Predictions of a model fitted to DFT for possibly hypothetical materials

[ML-TASK] BaAs2O6 (P2/c, No. 13): predicted bandgap = 4.48 eV
[ML-r2SCAN+rVV10 with HSE06 band edges] Fd-3m MgCu2(110) on Pnma MoO3(100) (remark: this method failed a lab check): electron Schottky barrier = 0.19 eV
[ML-r2SCAN+rVV10] glassy Lu24Sb11B65 (remark: a learned potential made the glass): E_form = -0.42 eV atom⁻¹
[ML-DFT (r2SCAN)] Ir3Co (P4/mmm, No. 123): shear elastic modulus = 200 GPa
[ML-DFT (r2SCAN)] ZnMnScS4 (Imma), (101) surface: surface energy γ = 0.65 J/m2
[ML-DFT (r2SCAN)] Li4InVO6 (C2) (remark: without LO-TO splitting): highest-frequency Γ mode without LO–TO splitting = 682 cm^-1
[ML-r2SCAN+D3] glassy As29Ge12Se59 (remark: a learned potential made the glass): E_form = -0.08 eV atom⁻¹
[ML-DFT (r2SCAN)] amorphous Ta89Al11 oxide (remark: a learned potential made the glass): E_form = -2.86 eV atom⁻¹